Near room temperature, the ML-estimated volume per atom of P2Co2Si3S2O17 is 11.7 Å³.
The ML-estimated volume per atom of CsLiI2 is roughly 39.1 Å^3.
Bear in mind that LaTl₀.₂Si₁.₈ has an ML-estimated volume per atom V₀ of 22.0 Å³.
Fe₃H₂₄C₆O₄N₆ has an ML-estimated volume per atom of approximately 8.80 Å³.
Specification: ML-estimated volume per atom of ReLi₈Br₆N₂ [P4/mnc, #128], 20 Å³/atom
Example 2.3. EuV₄Cu₃O₁₂ has an ML-estimated atomic volume of 9.3 Å³.
IIRC the ML-estimated volume per atom of SrCaB₅H₂BrO₁₀ (space group P1, #1) is around 11.2 Å³.
Recall that the ML-estimated atomic volume of Ba₂Al₅H₂O₁₁ is 11.22 Å³ per atom.